Surrogate-model predictions for real and hypothetical materials (not simulated directly):

La3Ag2Pd6Au5 in Pmm2 by ML-DFT-r2SCAN => interband ε2 (5 eV) 6.4
Nb3AlV16Ru4 in R-3m by ML-DFT-r2SCAN => interband ε2 (5 eV) 13